{"compound": "Ca3Pd on amorphous Al2O3", "method": "ML-r2SCAN meta-GGA", "remark": "a learned potential made the glass; this method failed a lab check", "EWF [eV]": 3.27}
{"compound": "crystalline W3MoC4 on amorphous HfO2", "method": "ML-r2SCAN meta-GGA", "remark": "a learned potential made the glass; this method failed a lab check", "EWF [eV]": 4.24}
{"compound": "Sc/amorphous ZrO2, with 2 interfacial O atoms per nm²", "method": "ML-r2SCAN meta-GGA", "remark": "a learned potential made the glass; this method failed a lab check", "EWF [eV]": 3.49}
{"compound": "crystalline Ta3MoC4/amorphous HfSiO4, with 2 interfacial O atoms per nm²", "method": "ML-r2SCAN meta-GGA", "remark": "a learned potential made the glass; this method failed a lab check", "EWF [eV]": 5.17}
{"compound": "crystalline PdRe/amorphous ZrO2", "method": "ML-r2SCAN meta-GGA", "remark": "a learned potential made the glass; this method failed a lab check", "EWF [eV]": 4.41}
{"compound": "crystalline MoVN2/amorphous SiO2", "method": "ML-r2SCAN meta-GGA", "remark": "a learned potential made the glass; this method failed a lab check", "EWF [eV]": 3.84}
{"compound": "crystalline ScWC2/amorphous ZrO2, with 7 interfacial O atoms per nm²", "method": "ML-r2SCAN meta-GGA", "remark": "a learned potential made the glass; this method failed a lab check", "EWF [eV]": 3.78}
{"compound": "Os3Ir on amorphous HfO2 with 2 O/nm² between them", "method": "ML-r2SCAN meta-GGA", "remark": "a learned potential made the glass; this method failed a lab check", "EWF [eV]": 4.76}
{"compound": "Sn3Mo/amorphous HfO2", "method": "ML-r2SCAN meta-GGA", "remark": "a learned potential made the glass; this method failed a lab check", "EWF [eV]": 4.22}
{"compound": "CaLa/amorphous SiO2", "method": "ML-r2SCAN meta-GGA", "remark": "a learned potential made the glass; this method failed a lab check", "EWF [eV]": 3.02}
{"compound": "crystalline MoTi/amorphous HfSiO4", "method": "ML-r2SCAN meta-GGA", "remark": "a learned potential made the glass; this method failed a lab check", "EWF [eV]": 4.10}
{"compound": "crystalline Zr3WC4/amorphous HfO2", "method": "ML-r2SCAN meta-GGA", "remark": "a learned potential made the glass; this method failed a lab check", "EWF [eV]": 4.03}
{"compound": "Sb3Ru/amorphous Al2O3", "method": "ML-r2SCAN meta-GGA", "remark": "a learned potential made the glass; this method failed a lab check", "EWF [eV]": 4.73}
{"compound": "crystalline Cr3Hf/amorphous Al2O3", "method": "ML-r2SCAN meta-GGA", "remark": "a learned potential made the glass; this method failed a lab check", "EWF [eV]": 3.62}
{"compound": "Ti3Au/amorphous Al2O3", "method": "ML-r2SCAN meta-GGA", "remark": "a learned potential made the glass; this method failed a lab check", "EWF [eV]": 3.84}
{"compound": "crystalline Nb3AuC4/amorphous ZrO2, with 4.5 interfacial O atoms per nm²", "method": "ML-r2SCAN meta-GGA", "remark": "a learned potential made the glass; this method failed a lab check", "EWF [eV]": 4.01}
{"compound": "crystalline PtNbC2 on amorphous Al2O3 with 2 O/nm² between them", "method": "ML-r2SCAN meta-GGA", "remark": "a learned potential made the glass; this method failed a lab check", "EWF [eV]": 4.77}
{"compound": "Bi3Ir/amorphous Al2O3, with 4.5 interfacial O atoms per nm²", "method": "ML-r2SCAN meta-GGA", "remark": "a learned potential made the glass; this method failed a lab check", "EWF [eV]": 4.85}
{"compound": "Lu/amorphous Al2O3, with 4.5 interfacial O atoms per nm²", "method": "ML-r2SCAN meta-GGA", "remark": "a learned potential made the glass; this method failed a lab check", "EWF [eV]": 3.29}
{"compound": "crystalline Ir3Sc/amorphous HfO2", "method": "ML-r2SCAN meta-GGA", "remark": "a learned potential made the glass; this method failed a lab check", "EWF [eV]": 4.34}
{"compound": "largely disordered Hf3Ir/amorphous ZrO2, with 7 interfacial O atoms per nm²", "method": "ML-r2SCAN meta-GGA", "remark": "a learned potential made the glass; this method failed a lab check", "EWF [eV]": 3.54}
{"compound": "Cr3Sc/amorphous Al2O3, with 2 interfacial O atoms per nm²", "method": "ML-r2SCAN meta-GGA", "remark": "a learned potential made the glass; this method failed a lab check", "EWF [eV]": 3.55}
{"compound": "BeTa/amorphous HfO2", "method": "ML-r2SCAN meta-GGA", "remark": "a learned potential made the glass; this method failed a lab check", "EWF [eV]": 3.68}
{"compound": "crystalline HfScN2/amorphous Al2O3", "method": "ML-r2SCAN meta-GGA", "remark": "a learned potential made the glass; this method failed a lab check", "EWF [eV]": 3.46}
{"compound": "crystalline AlIr/amorphous HfO2", "method": "ML-r2SCAN meta-GGA", "remark": "a learned potential made the glass; this method failed a lab check", "EWF [eV]": 4.11}
{"compound": "AlFe on amorphous ZrO2", "method": "ML-r2SCAN meta-GGA", "remark": "a learned potential made the glass; this method failed a lab check", "EWF [eV]": 3.68}
{"compound": "crystalline TiZrC2/amorphous HfO2", "method": "ML-r2SCAN meta-GGA", "remark": "a learned potential made the glass; this method failed a lab check", "EWF [eV]": 4.69}
{"compound": "PbTa on amorphous Al2O3 with 7 O/nm² between them", "method": "ML-r2SCAN meta-GGA", "remark": "a learned potential made the glass; this method failed a lab check", "EWF [eV]": 4.73}
{"compound": "Mo3Re on amorphous HfO2 with 4.5 O/nm² between them", "method": "ML-r2SCAN meta-GGA", "remark": "a learned potential made the glass; this method failed a lab check", "EWF [eV]": 4.29}
{"compound": "IrHf/amorphous Al2O3", "method": "ML-r2SCAN meta-GGA", "remark": "a learned potential made the glass; this method failed a lab check", "EWF [eV]": 3.89}
{"compound": "Be3Cu/amorphous ZrO2, with 4.5 interfacial O atoms per nm²", "method": "ML-r2SCAN meta-GGA", "remark": "a learned potential made the glass; this method failed a lab check", "EWF [eV]": 3.65}
{"compound": "Cu3Ag/amorphous SiO2", "method": "ML-r2SCAN meta-GGA", "remark": "a learned potential made the glass; this method failed a lab check", "EWF [eV]": 3.98}